Estimated by a model fitted to DFT

ML-r2SCAN+rVV10 predicts that orthorhombic PtGe (001) deposited on tetragonal PbTiO<sub>3</sub> (100) (remark: this method failed a lab check: work of separation) has an ideal work of separation (W<sub>sep</sub>) of 1.2 J m-2.
ML-r2SCAN+rVV10 gives P4/nmm Ta2Se(001) on P63/mmc Zr(10-10) an ideal work of separation (W<sub>sep</sub>) of 1.9 J m-2.
ML-r2SCAN+rVV10 predicts that rhombohedral HgIn (10-14) deposited on hexagonal MoTe<sub>2</sub> (0001) (remark: this method failed a lab check: work of separation) has an ideal work of separation (W<sub>sep</sub>) of 0.5 J m-2.
ML-r2SCAN+rVV10 predicts that cubic CoAl (110) deposited on hexagonal CuScO<sub>2</sub> (11-20) (remark: this method failed a lab check: work of separation) has an ideal work of separation (W<sub>sep</sub>) of 1.5 J m-2.
ML-r2SCAN+rVV10 gives hexagonal Hf<sub>5</sub>Al<sub>3</sub>N (10-10) deposited on cubic GaAs (110) (remark: this method failed a lab check: work of separation) an ideal work of separation (W<sub>sep</sub>) of 2.1 J m-2.
ML-r2SCAN+rVV10 predicts that P6/mmm TaB2(10-12) on I41/amd Sn(100) has an ideal work of separation (W<sub>sep</sub>) of 2.5 J m-2.
ML-r2SCAN+rVV10 predicts that L12 ScRh<sub>3</sub> (100) deposited on orthorhombic AgCuS (010) (remark: this method failed a lab check: work of separation) has an ideal work of separation (W<sub>sep</sub>) of 3.1 J m-2.
ML-r2SCAN+rVV10 gives Fm-3m CoSi2(111) on Fm-3m BaS(100) (remark: this method failed a lab check: work of separation) an ideal work of separation (W<sub>sep</sub>) of 0.8 J m-2.
ML-r2SCAN+rVV10 gives P63/mcm Hf5Al3N(10-11) on I4/mcm CuAl2(101) an ideal work of separation (W<sub>sep</sub>) of 3.2 J m-2.
ML-r2SCAN+rVV10 gives Pm-3m FeCo(110) on R-3m RbPrSe2(10-14) (remark: this method failed a lab check: work of separation) an ideal work of separation (W<sub>sep</sub>) of 1.4 J m-2.
ML-r2SCAN+rVV10 gives tetragonal Ta<sub>2</sub>B (001) deposited on C15 ScNi<sub>2</sub> (111) an ideal work of separation (W<sub>sep</sub>) of 4.8 J m-2.
ML-r2SCAN+rVV10 predicts that P4/nmm PbClF(001) on Fd-3m ZnAl2O4(100) has an ideal work of separation (W<sub>sep</sub>) of 1.1 J m-2.
ML-r2SCAN+rVV10 predicts that orthorhombic KO (111) deposited on orthorhombic BiVO<sub>4</sub> (010) has an ideal work of separation (W<sub>sep</sub>) of 0.5 J m-2.
ML-r2SCAN+rVV10 gives P-3m1 TiTe2(0001) on Pa-3 CuS2(110) an ideal work of separation (W<sub>sep</sub>) of 0.3 J m-2.
ML-r2SCAN+rVV10 gives fcc Cu (110) deposited on rhombohedral RbTmS<sub>2</sub> (10-14) (remark: this method failed a lab check: work of separation) an ideal work of separation (W<sub>sep</sub>) of 1.2 J m-2.
ML-r2SCAN+rVV10 gives fcc Au (111) deposited on cementite-type Cr<sub>3</sub>C (011) an ideal work of separation (W<sub>sep</sub>) of 3.5 J m-2.
ML-r2SCAN+rVV10 gives C15 YRh<sub>2</sub> (110) deposited on orthorhombic CuTe (001) an ideal work of separation (W<sub>sep</sub>) of 1.6 J m-2.
ML-r2SCAN+rVV10 predicts that bcc Ta (110) deposited on cubic GaN (110) (remark: this method failed a lab check: work of separation) has an ideal work of separation (W<sub>sep</sub>) of 3.9 J m-2.
ML-r2SCAN+rVV10 gives β-Ta<sub>2</sub>N (11-2-1) deposited on hexagonal WC (10-10) an ideal work of separation (W<sub>sep</sub>) of 5.5 J m-2.
ML-r2SCAN+rVV10 predicts that AgMg(110) on LaB6(111) (calcium hexaboride structure) (remark: this method has passed no lab check, and failed one on pairs that react) has a separation work of 1.5 J m-2.
ML-r2SCAN+rVV10 predicts that cubic FeCo (110) deposited on hexagonal InN (11-20) (remark: this method failed a lab check: work of separation) has an ideal work of separation (W<sub>sep</sub>) of 3.2 J m-2.
ML-r2SCAN+rVV10 predicts that Ccce AuSn4(001) on I4/mcm Fe2B(211) has an ideal work of separation (W<sub>sep</sub>) of 2.1 J m-2.
ML-r2SCAN+rVV10 predicts that hexagonal MoN (10-11) deposited on hexagonal Sr (0001) has an ideal work of separation (W<sub>sep</sub>) of 2.3 J m-2.
ML-r2SCAN+rVV10 predicts that hexagonal Ti<sub>2</sub>InN (0001) deposited on orthorhombic Pd<sub>3</sub>B (010) has an ideal work of separation (W<sub>sep</sub>) of 4.4 J m-2.
ML-r2SCAN+rVV10 predicts that bcc Mo (100) deposited on orthorhombic MgTi<sub>2</sub>O<sub>5</sub> (110) (remark: this method failed a lab check: work of separation) has an ideal work of separation (W<sub>sep</sub>) of 2.1 J m-2.
ML-r2SCAN+rVV10 predicts that F-43m HoAuSn(110) on F-43m ZnS(110) has an ideal work of separation (W<sub>sep</sub>) of 1.2 J m-2.
ML-r2SCAN+rVV10 predicts that cubic TmAu (111) deposited on rhombohedral ZnSnF<sub>6</sub> (01-12) (remark: this method failed a lab check: work of separation) has an ideal work of separation (W<sub>sep</sub>) of 3.8 J m-2.
ML-r2SCAN+rVV10 predicts that trigonal MgI<sub>2</sub> (0001) deposited on cubic CdS (110) has an ideal work of separation (W<sub>sep</sub>) of 0.2 J m-2.
ML-r2SCAN+rVV10 gives orthorhombic Mo<sub>2</sub>C (101) deposited on orthorhombic MgTe<sub>2</sub>O<sub>5</sub> (010) (remark: this method failed a lab check: work of separation) an ideal work of separation (W<sub>sep</sub>) of 2.2 J m-2.
ML-r2SCAN+rVV10 predicts that orthorhombic Hf<sub>3</sub>AlN (010) deposited on tetragonal CuInSe<sub>2</sub> (101) (remark: this method failed a lab check: work of separation) has an ideal work of separation (W<sub>sep</sub>) of 3.1 J m-2.
ML-r2SCAN+rVV10 gives tetragonal Hf<sub>2</sub>Si (101) deposited on trigonal PtSe<sub>2</sub> (0001) an ideal work of separation (W<sub>sep</sub>) of 1.8 J m-2.
ML-r2SCAN+rVV10 gives cubic Ba<sub>3</sub>SnO (110) deposited on cubic BP (110) (remark: this method failed a lab check: work of separation) an ideal work of separation (W<sub>sep</sub>) of 1.1 J m-2.